Values estimated by a neural network for possibly hypothetical materials.

When CdTa3SrCsO10 (No. 123) is calculated with ML-hybrid DFT (HSE06), the predicted band gap is 3.5 eV. We ran ML-hybrid DFT (HSE06) on Bi2Au2Cs (No. 12) and found that its predicted band gap is 0.0 eV. We ran ML-hybrid DFT (HSE06) on MoLa2Ra3O9 (No. 164) and found that its predicted band gap is 3.2 eV. We ran ML-hybrid DFT (HSE06) on Ag24RhP7Ba32 (No. 1) and found that its predicted band gap is 0.0 eV. When Bi3SnGa6In14 (No. 97) is calculated with ML-hybrid DFT (HSE06), the predicted band gap is 0.0 eV. When WLiCsSe4 (No. 82) is calculated with ML-hybrid DFT (HSE06), the predicted band gap is 2.1 eV. When La4C9 (No. 220) is calculated with ML-hybrid DFT (HSE06), the predicted band gap is 0.3 eV. When C12H16N2O5S (No. 44) is calculated with ML-G0W0 with spin-orbit coupling, the predicted band gap is 6.1 eV. When BiV2O5 (P21/c) is calculated with ML-hybrid DFT (HSE06), the predicted band gap is 2.2 eV. When InGa3B4O12 (No. 155) is calculated with ML-hybrid DFT (HSE06), the predicted band gap is 5.2 eV. We ran ML-hybrid DFT (HSE06) on KPH2S2 (No. 15) and found that its predicted band gap is 4.1 eV. We ran ML-hybrid DFT (HSE06) on Al8NdAc7O24 (No. 6) (remark: 4f levels left out) and found that its predicted band gap is 5.8 eV. When HgMg2Se2 (No. 158) is calculated with ML-hybrid DFT (HSE06), the predicted band gap is 1.4 eV. When Sr6PN2I3 (C2/m) is calculated with ML-hybrid DFT (HSE06), the predicted band gap is 2.6 eV. We ran ML-hybrid DFT (HSE06) on HfTh6CeO16 (No. 216) and found that its predicted band gap is 3.5 eV. We ran ML-hybrid DFT (HSE06) on HfZnF6 (No. 2) and found that its predicted band gap is 8.1 eV. When CaSiTeO6 (No. 163) is calculated with ML-hybrid DFT (HSE06), the predicted band gap is 5.6 eV. When PtCa6O8 (No. 8) is calculated with ML-hybrid DFT (HSE06), the predicted band gap is 3.6 eV. We ran ML-hybrid DFT (HSE06) on IrGaHg2O6 (No. 164) and found that its predicted band gap is 0.5 eV. When InLuS2 (No. 166) is calculated with ML-G0W0 with spin-orbit coupling, the predicted band gap is 1.8 eV. We ran ML-hybrid DFT (HSE06) on CdPb3Br8 (No. 166) and found that its predicted band gap is 3.4 eV. When Si8H18WBr2O6 (No. 1) is calculated with ML-hybrid DFT (HSE06), the predicted band gap is 3.6 eV. We ran ML-hybrid DFT (HSE06) on Pt8WTi7 (No. 225) and found that its predicted band gap is 0.0 eV. When BeCd2Si3As6 (Pna21) is calculated with ML-DD-RSH-CAM with spin-orbit coupling, the predicted band gap is 1.8 eV.